Crystal & Symmetry & Case & Method & Remark & Result \\
\hline
TiMn2Pt3 & Cmmm & - & ML-r2SCAN meta-GGA & - & bulk modulus 184 GPa \\
Hg$_{x}$Cd$_{1-x}$S (x = 0.0625)/In$_{0.75}$Ga$_{0.25}$As$_{0.3125}$P$_{0.6875}$ on GaAs(001) & - & - & ML-HSE06 + SOC & this method failed a lab check & electron barrier from the first layer into the second 0.39 eV \\
CuTe on GaN(0001) & - & - & ML-r2SCAN meta-GGA & - & interface energy 1.49 J/m² \\
tetragonal La$_{2}$Pd$_{2}$O$_{5}$(110)/hexagonal K$_{3}$P(0001) & - & - & ML-r²SCAN+rVV10 with HSE06 band edges & - & valence offset (film less substrate) -1.23 eV \\
Y2(HAsO3)3·H2O & C2/c & (100) surface, from the bulk band edges & ML-HSE06 hybrid DFT & - & ionization potential 7.94 eV \\
Ni(111) on top of Li$_{2}$O(111) (antifluorite type) & - & - & ML-r²SCAN+rVV10 with HSE06 band edges & - & electron barrier 5.03 eV \\
a-Si–Se (9 at.% Si and 91 at.% Se) & - & - & ML-r²SCAN+D3 & a learned potential made the glass & formation energy -0.04 eV/atom \\
CsLi$_{2}$SbTe$_{4}$ & I$\bar{4}$2m & - & ML-r2SCAN meta-GGA & - & electronic permittivity by r2SCAN 6.12 \\
zirconium trisulphide (ZrS$_{3}$) & P2$_{1}$/m & F atom occupying a S lattice site & ML-r²SCAN+rVV10 with HSE06 band edges & further charges may be stable & transition level above valence band (+1/0) 1.88 eV \\
TiInFe$_{2}$HgI$_{11}$ & Pc & - & ML-r²SCAN+U+rVV10 and HSE06 & - & static dielectric constant 9.5 \\
U$_{2}$TaTiSbW & P3m1 & - & ML-r2SCAN meta-GGA & - & shear modulus 63 GPa \\
AuTi$_{3}$(0001) surface & P6$_{3}$/mmc & - & ML-r2SCAN meta-GGA & - & work function 4.24 eV \\
Sr2CoScO6 & C2/m & - & ML-r²SCAN+U & - & predicted band gap 0.00 eV \\
Ni$_{8}$Ag$_{7}$F$_{27}$ & I4$_{1}$/amd & - & ML-r²SCAN+U & - & predicted band gap 0.00 eV \\
a-GaTaO$_{x}$ (Ga:Ta = 71:29) & - & - & ML-r2SCAN meta-GGA & a learned potential made the glass & static dielectric constant 12.7 \\
crystalline W$_{3}$VC$_{4}$ deposited on amorphous Al$_{2}$O$_{3}$ & - & - & ML-r2SCAN meta-GGA & a learned potential made the glass & unrelaxed work of separation 1.00 J/m² \\
MgSb$_{2}$ & P4$_{3}$2$_{1}$2 & Sb monovacancy & ML-r²SCAN with HSE06 band edges & further charges may be stable & transition level above valence band (+1/0) 0.58 eV \\
Pb$_{2}$BiISe$_{2}$(10$\bar{1}$2) surface & P3m1 & - & ML-r²SCAN+rVV10 & - & surface energy 0.37 J/m2 \\
Ni(001) on top of Y$_{2}$SiO$_{5}$(001) (X2 oxyorthosilicate type) & - & - & ML-r²SCAN+rVV10 with HSE06 band edges & - & electron barrier 3.26 eV \\
Sr$_{x}$Ca$_{1-x}$SnO$_{3}$ (x = 0.5)/K$_{0.5}$Ag$_{0.5}$Nb$_{0.25}$Sb$_{0.75}$O$_{3}$ on Ba$_{0.5}$Sr$_{0.5}$TiO$_{3}$(001) & - & - & an ML model of a dielectric-dependent hybrid + SOC & this method failed a lab check & hole barrier from the first layer into the second -0.81 eV \\
LiNpO$_{2}$(OH)$_{2}$ & P2$_{1}$2$_{1}$2$_{1}$ & - & ML-r2SCAN meta-GGA & - & bulk modulus 61 GPa \\
amorphous Si43Al37La20 oxide & - & - & ML-r²SCAN+rVV10 & a learned potential made the glass & formation energy -3.24 eV/atom \\
Ni$_{6}$IrCu$_{2}$ & C2/m & - & ML-r2SCAN meta-GGA & - & predicted band gap 0.00 eV \\
Ta$_{2}$B/SiGe(001) interface & - & - & ML-r2SCAN meta-GGA & - & interface energy 1.24 J/m² \\